## junction between AlGaSb (6.25% Al) and AlPSb (87.5% Sb) on GaSb(001)
ML-HSE06 + SOC results
remark: this method failed a lab check
electron barrier from the first layer into the second: 0.29 eV

## junction between GaAsP (6.25% P) and In$_{0.3125}$Al$_{0.6875}$As$_{0.9375}$P$_{0.0625}$ on InP(001)
ML-HSE06 + SOC results
remark: this method failed a lab check
electron barrier from the first layer into the second: 0.55 eV

## junction between Al$_{0.625}$Ga$_{0.375}$As$_{0.5}$P$_{0.375}$Sb$_{0.125}$ and In$_{0.6875}$Ga$_{0.3125}$As$_{0.6875}$P$_{0.3125}$ on InP(001)
ML-HSE06 + SOC results
remark: this method failed a lab check
electron barrier from the first layer into the second: -0.53 eV

## junction between SiGe (75% Ge) and SiGe (53.125% Ge) on Si$_{0.5}$Ge$_{0.5}$(001)
ML-HSE06 + SOC results
remark: this method failed a lab check
electron barrier from the first layer into the second: -0.13 eV

## junction between In$_{0.125}$Al$_{0.5625}$Ga$_{0.3125}$N and In$_{0.25}$Al$_{0.4375}$Ga$_{0.3125}$N on AlN(0001)
ML-HSE06 + SOC results
remark: this method failed a lab check
electron barrier from the first layer into the second: -0.49 eV

## junction between In$_{0.5625}$Al$_{0.375}$Ga$_{0.0625}$As and GaAsSb (68.75% Sb) on InP(110)
ML-HSE06 + SOC results
remark: this method failed a lab check
electron barrier from the first layer into the second: 0.27 eV

## In0.6875Ga0.3125As/Hg0.375Cd0.625Se on InP(001)
ML-HSE06 + SOC results
remark: this method failed a lab check
electron barrier from the first layer into the second: -0.28 eV

## junction between Al$_{0.5625}$Ga$_{0.4375}$As$_{0.4375}$P$_{0.5625}$ and InAlAs (75% In) on AlAs(001)
ML-HSE06 + SOC results
remark: this method failed a lab check
electron barrier from the first layer into the second: -0.33 eV

## junction between InAlP (37.5% In) and GaAsSb (81.25% Sb) on InAs(001)
ML-HSE06 + SOC results
remark: this method failed a lab check
electron barrier from the first layer into the second: 0.07 eV

## junction between SiGe (46.875% Ge) and SiGe (75% Ge) on Si(001)
ML-HSE06 + SOC results
remark: this method failed a lab check
electron barrier from the first layer into the second: 0.11 eV

## ZnS0.1875Te0.8125/In0.3125Ga0.6875As0.875P0.125 on InP(001)
ML-HSE06 + SOC results
remark: this method failed a lab check
electron barrier from the first layer into the second: -1.00 eV

## junction between GaAs and In$_{0.4375}$Al$_{0.5625}$As$_{0.5625}$P$_{0.4375}$ on GaAs(001)
ML-HSE06 + SOC results
remark: this method failed a lab check
electron barrier from the first layer into the second: 0.21 eV

## junction between In$_{0.4375}$Al$_{0.5625}$As$_{0.25}$Sb$_{0.75}$ and AlGaSb (81.25% Al) on InP(110)
ML-HSE06 + SOC results
remark: this method failed a lab check
electron barrier from the first layer into the second: 0.02 eV

## junction between InAlP (81.25% In) and AlGaAs (31.25% Al) on GaAs(001)
ML-HSE06 + SOC results
remark: this method failed a lab check
electron barrier from the first layer into the second: 0.14 eV

## GaAs0.5Sb0.5/InAs on GaSb(110)
ML-HSE06 + SOC results
remark: this method failed a lab check
electron barrier from the first layer into the second: -0.30 eV

## junction between In$_{0.875}$Al$_{0.125}$As$_{0.5625}$P$_{0.4375}$ and InP on In$_{0.25}$Al$_{0.75}$As(001)
ML-HSE06 + SOC results
remark: this method failed a lab check
electron barrier from the first layer into the second: 0.08 eV

## In0.5625Al0.0625Ga0.375P/In0.125Ga0.875As0.625P0.375 on GaAs(001)
ML-HSE06 + SOC results
remark: this method failed a lab check
electron barrier from the first layer into the second: -0.08 eV

## junction between Ge and Si$_{0.75}$Ge$_{0.21875}$Sn$_{0.03125}$ on Si$_{0.75}$Ge$_{0.25}$(001)
ML-HSE06 + SOC results
remark: this method failed a lab check
electron barrier from the first layer into the second: -0.34 eV

## junction between InAlN (18.75% In) and In$_{0.0625}$Al$_{0.6875}$Ga$_{0.25}$N on GaN(10$\bar{1}$0)
ML-HSE06 + SOC results
remark: this method failed a lab check
electron barrier from the first layer into the second: 0.25 eV

## Si0.3125Ge0.6875/Cd0.4375Mg0.5625S0.6875Se0.3125 on Si0.03125Ge0.96875(001)
ML-HSE06 + SOC results
remark: this method failed a lab check
electron barrier from the first layer into the second: -0.05 eV

## MgS0.8125Se0.0625Te0.125/GaAs0.6875Sb0.3125 on GaAs(110)
ML-HSE06 + SOC results
remark: this method failed a lab check
electron barrier from the first layer into the second: -0.37 eV

## junction between InAsP (87.5% P) and MgS on In$_{0.125}$Al$_{0.875}$As(001)
ML-HSE06 + SOC results
remark: this method failed a lab check
electron barrier from the first layer into the second: 0.90 eV

## junction between InGaP (93.75% In) and InP on In$_{0.25}$Ga$_{0.75}$As(001)
ML-HSE06 + SOC results
remark: this method failed a lab check
electron barrier from the first layer into the second: 0.00 eV

## junction between In$_{0.1875}$Al$_{0.5625}$Ga$_{0.25}$P and InAlAs (75% In) on In$_{0.375}$Ga$_{0.625}$As(001)
ML-HSE06 + SOC results
remark: this method failed a lab check
electron barrier from the first layer into the second: -0.26 eV

## In0.875Al0.125As/In0.875Al0.125As0.5625P0.4375 on In0.81Al0.19As(001)
ML-HSE06 + SOC results
remark: this method failed a lab check
electron barrier from the first layer into the second: 0.20 eV

## junction between InP and In$_{0.625}$Ga$_{0.375}$As$_{0.125}$P$_{0.875}$ on ZnS$_{0.3125}$Te$_{0.6875}$(001)
ML-HSE06 + SOC results
remark: this method failed a lab check
electron barrier from the first layer into the second: 0.06 eV

## junction between MgSeTe (56.25% Te) and HgMgS (37.5% Hg) on CdS(001)
ML-HSE06 + SOC results
remark: this method failed a lab check
electron barrier from the first layer into the second: -1.14 eV

## junction between GeSn (12.5% Sn) and MgS on GaAs(110)
ML-HSE06 + SOC results
remark: this method failed a lab check
electron barrier from the first layer into the second: 0.74 eV

## junction between Zn$_{0.75}$Mg$_{0.25}$S$_{0.4375}$Te$_{0.5625}$ and AlPSb (75% Sb) on Zn$_{0.625}$Cd$_{0.375}$Se(001)
ML-HSE06 + SOC results
remark: this method failed a lab check
electron barrier from the first layer into the second: -0.12 eV

## junction between In$_{0.875}$Ga$_{0.125}$As$_{0.4375}$P$_{0.5625}$ and AlAsSb (68.75% Sb) on GaSb(110)
ML-HSE06 + SOC results
remark: this method failed a lab check
electron barrier from the first layer into the second: 1.21 eV

## AlSb/MgSe0.625Te0.375 on GaSb(001)
ML-HSE06 + SOC results
remark: this method failed a lab check
electron barrier from the first layer into the second: -0.22 eV

## Al0.1875Ga0.8125P0.6875Sb0.3125/Ge on Si0.5Ge0.5(001)
ML-HSE06 + SOC results
remark: this method failed a lab check
electron barrier from the first layer into the second: -0.08 eV